ML-r2SCAN+rVV10 with HSE06 band edges gives Ta(110) on MgF2(100) (rutile structure) an electron barrier of 2.62 eV.
ML-HSE06 with spin–orbit coupling predicts that Al0.3125Ga0.6875N/In0.0625Al0.9375N on ZnO(0001) (remark: this method failed a lab check) has a hole barrier from the first layer into the second of 0.30 eV.
an ML model of a dielectric-dependent hybrid with spin–orbit coupling predicts that the PbZrO₃/KₓNa₁₋ₓTaO₃ (x = 0.5) interface, coherently strained to (001)-oriented K₀.₅Na₀.₅Nb₀.₅Sb₀.₅O₃ (remark: this method failed a lab check) has a hole barrier from the first layer into the second of 1.10 eV.
ML-r2SCAN+rVV10 with HSE06 band edges predicts that C on P's site in HgIn4P4S in R3m (in the growth that favours it most) (remark: further charges may be stable) has a formation energy with Fermi level in mid gap of 3.09 eV.
ML-HSE06 with spin–orbit coupling predicts that the InₓGa₁₋ₓSb (x = 0.125)/In₀.₂₅Al₀.₆₈₇₅Ga₀.₀₆₂₅As₀.₉₃₇₅P₀.₀₆₂₅ interface, coherently strained to (001)-oriented GaSb (remark: this method failed a lab check) has a hole barrier from the first layer into the second of 0.75 eV.
ML-r2SCAN+rVV10 predicts that bilayer LaInSe4 (remark: this method failed a lab check) has a work of separation of 0.350 J/m².
ML-r²SCAN gives Ba4Cd2N3Cl6 in P213 (at 300 K) an isotopically pure lattice thermal conductivity of 0.57 W/(m K).
ML-r2SCAN+rVV10 predicts that Mg2Be2Zn3As10 in Pc has a bulk modulus of 63 GPa.
ML-HSE06 with spin–orbit coupling gives In0.125Al0.875As0.625Sb0.375/Al0.9375Ga0.0625Sb on In0.3125Ga0.6875As(001) (remark: this method failed a lab check) an electron barrier from the first layer into the second of -0.09 eV.
an ML model of a dielectric-dependent hybrid with spin–orbit coupling predicts that the NaₓAg₁₋ₓNbO₃ (x = 0.5)/KTaO₃ interface, coherently strained to (001)-oriented LaScO₃ (remark: this method failed a lab check) has a hole barrier from the first layer into the second of 0.58 eV.
ML-r2SCAN with hybrid band edges predicts that the interface between MgO and InGaSb₂ (remark: a learned potential made the glass; this method failed a lab check) has an electron barrier of 2.50 eV.
ML-r²SCAN gives KCoS₂ in I4̄2d an electronic permittivity of 7.70.